Estimates, from a fitted model

For each compound: ML-estimated phonon thermal conductivity [W/(m K)]; ML-estimated coefficient of thermal conductivity [W/(m K)]; ML-estimated Debye temperature [K]; ML-estimated formation enthalpy [eV/atom]
Mg$_{0.99}$Cu$_{0.01}$Se is 6.1 4.41 367 -1.51
Rh5InSe is 4.12 13.3 298 -0.23
Mn$_2$SiGe$_2$SeS$_5$ is 1.54 1.15 263 -0.66
Ag$_{0.81}$InZn$_{0.19}$Se$_2$ is 0.67 0.92 179 -0.50
EuMg$_2$As$_2$ is 4.92 4.72 305 -1.11
EuGaAg is 1.79 13.1 188 -0.44
ZnSc2S0.2Se3.8 is 3.43 2.17 269 -1.61
ScAuIn is 4.60 18.4 247 -0.73